Predictions of a model fitted to DFT for real and hypothetical materials:

According to ML-r2SCAN+U, CoGeK2O4 (space group Pc) has a predicted bandgap of 2.71 eV. According to ML-r²SCAN, GeSbYbZn2 (space group P4/nmm) has a predicted bandgap of 0.00 eV. At the ML-r2SCAN+U level, Ni7VO16 (space group P-3m1) shows a predicted bandgap of 0.68 eV. At the ML-r²SCAN level, Na3S12SrTa4 (space group P6/mmm) shows a predicted bandgap of 0.00 eV.